{"formula": "Ag(001) on Ga2O3(010) (β-gallia structure)", "xc": "ML-r2SCAN+rVV10 with HSE06 band edges", "ΦBn [eV]": 1.41}
{"formula": "Li(110)/rutile-structured TiO2(100) interface", "xc": "ML-r2SCAN+rVV10 with HSE06 band edges", "ΦBn [eV]": 0.23}
{"formula": "Sn(100)/KCl(110) interface", "xc": "ML-r2SCAN+rVV10 with HSE06 band edges", "ΦBn [eV]": 2.94}
{"formula": "CuZn(110)/ZnGa2O4(001) interface", "xc": "ML-r2SCAN+rVV10 with HSE06 band edges", "ΦBn [eV]": 1.11}